Estimates, from a fitted model

# ML-estimated band gap [electron-volts]; ML-estimated formation enthalpy [eV per atom]
Al1.62Ga0.18Se (space group R-3m) is 1.3 -0.56
Ba₀.₁₅Rb₂Pb₀.₈₅Se₂O₈ is 4.0 -1.41
Ag₃NbTe₄ is 1.4 -0.26
Cu₂Mo₂.₈₈Nb₀.₁₂Se₄ is 0.76 -0.47
Fe₀.₉₆Co₀.₀₄Br₂ is 4.0 -0.82
Ce₀.₅In₀.₅Rb₂P₂S₇ is 2.3 -1.06
Li1.5SrGeAg0.5Se4 is 2.2 -1.13
BiCl₆In (space group #2) is 3.3 -1.14
Li₂Pt₀.₁Pd₀.₉C₂ is 1.7 -0.11
Cs₇P₃Se₁₁ is 2.5 -1.02
K6Nb2.42S25Ta1.58 is 2.0 -0.91
Tl₁.₈₄K₀.₁₆TeBr₆ is 2.1 -0.68
Lu₀.₁₇Yb₀.₈₃VO₄ is 3.7 -3.15
Zn0.1Hg0.9Te is 0.15 -0.19
strontium scandate (SrSc₂O₄) is 5.5 -3.73
Ba2Ho0.9Er0.1NbCe0.018O6.036 is 3.8 -3.44